Values estimated by a neural network for known or invented materials.

[ML-r2SCAN+rVV10] W(110) on LaScO3(010) (orthorhombic perovskite structure) (remark: this method failed a lab check): work of separation (WoS) = 1.84 J/m²
[ML-r2SCAN+rVV10] Cd(0001)–K-terminated KMgF3(001) (cubic perovskite structure) interface (remark: this method failed a lab check): work of separation (WoS) = 0.27 J/m²
[ML-r2SCAN+rVV10] Cu(001)–ZnTiO3(10−14) (ilmenite structure) interface (remark: this method failed a lab check): work of separation (WoS) = 1.17 J/m²
[ML-r2SCAN+rVV10] Ga(010)–LaScO3(010) (orthorhombic perovskite structure) interface (remark: this method failed a lab check): work of separation (WoS) = 1.34 J/m²
[ML-r2SCAN+rVV10] Al3Sc(111) on TiO2(110) (brookite structure) (remark: this method failed a lab check): work of separation (WoS) = 1.44 J/m²
[ML-r2SCAN+rVV10] Pt3Sn(111)–Al-terminated V2AlC(0001) (211 MAX structure) interface (remark: this method failed a lab check): work of separation (WoS) = 3.64 J/m²
[ML-r2SCAN+rVV10] Y(0001)–TaN-terminated Ta2N(10−11) (ε-Fe2N structure) interface (remark: this method failed a lab check): work of separation (WoS) = 3.07 J/m²
[ML-r2SCAN+rVV10] CuAu(101)–TaN(10−11) (ε-TaN structure) interface (remark: this method failed a lab check): work of separation (WoS) = 2.52 J/m²
[ML-r2SCAN+rVV10] Ni(111)–WB(110) (α-MoB structure) interface (remark: this method failed a lab check): work of separation (WoS) = 4.30 J/m²
[ML-r2SCAN+rVV10] Sb(0001)–PdCoO2(01−12) (delafossite structure) interface (remark: this method failed a lab check): work of separation (WoS) = 0.84 J/m²
[ML-r2SCAN+rVV10] Ti(0001)–RuO2(101) (rutile structure) interface (remark: this method failed a lab check): work of separation (WoS) = 6.10 J/m²
[ML-r2SCAN+rVV10] Pt3Sn(111) on ZrO2(001) (baddeleyite structure) (remark: this method failed a lab check): work of separation (WoS) = 1.12 J/m²
[ML-r2SCAN+rVV10] Cr(110)–Li2CO3(001) (zabuyelite structure) interface (remark: this method failed a lab check): work of separation (WoS) = 0.50 J/m²
[ML-r2SCAN+rVV10] Bi(0001)–TaN-terminated Ta2N(10−11) (ε-Fe2N structure) interface (remark: this method failed a lab check): work of separation (WoS) = 1.10 J/m²
[ML-r2SCAN+rVV10] AgMg(110)–TaN(001) (rock salt structure) interface (remark: this method failed a lab check): work of separation (WoS) = 1.75 J/m²
[ML-r2SCAN+rVV10] Co(0001)–TiAl-terminated Ti3AlN(111) (antiperovskite structure) interface (remark: this method failed a lab check): work of separation (WoS) = 4.93 J/m²
[ML-r2SCAN+rVV10] La(001)–MgF2(110) (rutile structure) interface (remark: this method failed a lab check): work of separation (WoS) = 0.83 J/m²
[ML-r2SCAN+rVV10] Cu(001)–Ti-terminated CaTiO3(010) (orthorhombic perovskite structure) interface (remark: this method failed a lab check): work of separation (WoS) = 1.24 J/m²
[ML-r2SCAN+rVV10] Mo(110) on PtSi(210) (MnP structure) (remark: this method failed a lab check): work of separation (WoS) = 3.75 J/m²
[ML-r2SCAN+rVV10] RuAl(110)–MoN-terminated MoN(11−20) (δ-MoN structure) interface (remark: this method failed a lab check): work of separation (WoS) = 3.83 J/m²
[ML-r2SCAN+rVV10] RuAl(110)–NaTaO3(120) (orthorhombic perovskite structure) interface (remark: this method failed a lab check): work of separation (WoS) = 1.06 J/m²
[ML-r2SCAN+rVV10] Pt(001)–Ta-terminated TaB2(0001) (aluminium diboride structure) interface (remark: this method failed a lab check): work of separation (WoS) = 6.31 J/m²
[ML-r2SCAN+rVV10] Bi(0001)–W2C(101) (ζ-Fe2N structure) interface (remark: this method failed a lab check): work of separation (WoS) = 1.67 J/m²
[ML-r2SCAN+rVV10] W(110)–Ga2O3(01−12) (corundum structure) interface (remark: this method failed a lab check): work of separation (WoS) = 2.49 J/m²
[ML-r2SCAN+rVV10] W(110)–PbWO4(001) (scheelite structure) interface (remark: this method failed a lab check): work of separation (WoS) = 1.45 J/m²
[ML-r2SCAN+rVV10] CoAl(110)–CaF2(110) (fluorite structure) interface (remark: this method failed a lab check): work of separation (WoS) = 0.53 J/m²
[ML-r2SCAN+rVV10] Cu(001)–LiTaO3(10−10) (lithium niobate structure) interface (remark: this method failed a lab check): work of separation (WoS) = 0.98 J/m²
[ML-r2SCAN+rVV10] Mo(110) on RuB2(210) (ruthenium diboride structure) (remark: this method failed a lab check): work of separation (WoS) = 4.55 J/m²
[ML-r2SCAN+rVV10] CuZn(110)–Li-terminated LiAlO2(101) (γ-LiAlO2 structure) interface (remark: this method failed a lab check): work of separation (WoS) = 0.62 J/m²
[ML-r2SCAN+rVV10] V(110) on HfSiO4(101) (zircon structure) (remark: this method failed a lab check): work of separation (WoS) = 2.07 J/m²
[ML-r2SCAN+rVV10] RuAl(110)–Ta2O5(110) (B-type pentoxide structure) interface (remark: this method failed a lab check): work of separation (WoS) = 1.33 J/m²
[ML-r2SCAN+rVV10] Ni(001)–TiSi2(111) (C49 structure) interface (remark: this method failed a lab check): work of separation (WoS) = 4.26 J/m²